Approximate values: calculated results with some random noise added.

Estimated CBO (Cd$_{0.625}$Mg$_{0.375}$Se$_{0.125}$Te$_{0.875}$ − CdS$_{0.125}$Te$_{0.875}$) for a CdS$_{0.125}$Te$_{0.875}$/Cd$_{0.625}$Mg$_{0.375}$Se$_{0.125}$Te$_{0.875}$ heterostructure grown on CdTe(001) (approximate HSE06 + spin-orbit coupling): about 0.4 eV.
The short answer is that the approximate r2SCAN+rVV10 with HSE06 band edges VBO (BaTe$_{3}$ − NbBO$_{4}$) for the BaTe$_{3}$(100)/NbBO$_{4}$(110) interface is 2.97 eV.
The E(impurity in Si$_{0.75}$Ge$_{0.25}$) − E(impurity in Si) obtained with approximate HSE for boron substituted for germanium or silicon at the interface of Si$_{0.75}$Ge$_{0.25}$ grown on Si(001) (1.69×10¹⁴ atoms/cm²) (remark: the alloy is an ordered stand-in) is about -0.2 eV.
The shift in the Schottky barrier for electrons obtained with approximate r2SCAN (Ansatz, on VASP's structure) for the As-on-Si substitution with 1 Ni, 2 Ge and 2 Si neighbours at the a-Ni$_{0.50}$(Si,Ge)0.50-on-Si$_{0.5}$Ge$_{0.5}$ contact (layer 2, site 4, sample 4) is -0.3 eV.
According to approximate HSE, the bulk-to-interface segregation energy ΔE$_{seg}$ (Si$_{0.5}$Ge$_{0.5}$ bulk reference) for Cl as an interstitial at the interface of Si0.5Ge0.5 on Si(111) (1.95×10¹⁴ per cm²) (remark: the alloy is an ordered stand-in) equals 0.02 eV.
The approximate r²SCAN lowest energy found relative to the nearest-neighbour configuration for defects 4.41 Å apart in charge state -2 for K on Sn's site next to N on O's site in alpha-SnO (P4/nmm) is -0.73 eV.
Within approximate r2SCAN+rVV10 with HSE06 band edges, the VBO (Sb$_{2}$Te$_{3}$ − LaOCl) for a bilayer with LaOCl on top of Sb$_{2}$Te$_{3}$ (remark: this method failed a lab check: barrier for holes) comes to 3.1 eV.
Checked the approximate r²SCAN E$_{m}$ (3D) for Mn migration by the interstitial mechanism in C (Fd-3m, diamond-cubic, charge 0, unpaired electrons: 1) (remark: If the spin changes on the way, to 3 unpaired electrons, the barrier in r2SCAN could be as low as 1.38 eV; If the spin changes on the way, to 3 unpaired electrons, the barrier in HSE06 could be as low as 0.82 eV) and got 1.99 eV.
